## AgHgZnGaTe4 (I-4, tetragonal)
ML-HSE06 hybrid DFT results
formation enthalpy: -0.4 eV/atom

## IrSiTe (Pbca)
ML-r²SCAN+rVV10 results
formation enthalpy: -0.6 eV/atom

## Np2Rh2In (P4/mbm, tetragonal)
ML-r2SCAN meta-GGA results
formation enthalpy: -0.6 eV/atom

## titanyl nitrate (Fdd2, orthorhombic)
ML-r²SCAN+U+rVV10 results
formation enthalpy: -1.1 eV/atom

## HfSiGePdRh (I-4m2, tetragonal)
ML-r2SCAN meta-GGA results
formation enthalpy: -0.7 eV/atom

## Na2CuP4O12 (C2/c, monoclinic)
ML-r²SCAN+D4 results
formation enthalpy: -2.2 eV/atom

## CsFe4S8 (P1, triclinic)
ML-r2SCAN meta-GGA results
formation enthalpy: -0.6 eV/atom

## KPb2(CO3)2F (P63/mmc, hexagonal)
ML-r²SCAN+rVV10 results
formation enthalpy: -1.8 eV/atom

## Ni2Ir5Pd8Rh5 (Cmc21, orthorhombic)
ML-r2SCAN meta-GGA results
formation enthalpy: 0.0 eV/atom

## Al2RhN3 (I4/mmm, tetragonal)
ML-r2SCAN meta-GGA results
formation enthalpy: -0.8 eV/atom

## NiMgP2 (P3m1, trigonal)
ML-r2SCAN meta-GGA results
formation enthalpy: -0.5 eV/atom

## NdVAs2 (P4/nmm)
ML-r2SCAN meta-GGA results
formation enthalpy: -1.1 eV/atom